Output of a DFT surrogate for known or invented materials (not first-principles results):

Cr2W10As13 [P4/mbm, #127] | ML-DFT-r2SCAN | Young's modulus 222 GPa
YLaRh4Ge2Si2 [P4/mmm, #123] | ML-DFT-r2SCAN | Young's modulus 206 GPa
Ag2Pd9Bi [R-3m, #166] | ML-DFT-r2SCAN | Young's modulus 102 GPa
Mn6SiC2 [Immm] | ML-DFT-r2SCAN | Young's modulus 225 GPa
La2MnAl3Si4 [P-4m2, #115] | ML-DFT-r2SCAN | Young's modulus 108 GPa
Cs2Tl2In8TeAs16 [R3] | ML-r2SCAN+rVV10 | Young's modulus 45 GPa
Gd2Zr2UO10 [R-3m, #166] | ML-DFT-r2SCAN | Young's modulus 223 GPa
Al15Sb16WO48 [I-42d] | ML-DFT-r2SCAN | Young's modulus 144 GPa
Ta9MnCd8P14S17 [P4/mmm] | ML-r2SCAN+rVV10 | Young's modulus 97 GPa
Ba10Ta2Ti11Sb3O36 [P4/nmm] | ML-r2SCAN+U | Young's modulus 203 GPa
BaUTaO6 [P3_221, #154] | ML-r2SCAN+U | Young's modulus 88 GPa
ZnAl2SnAs4 [I-42m, #121] | ML-r2SCAN+rVV10 | Young's modulus 101 GPa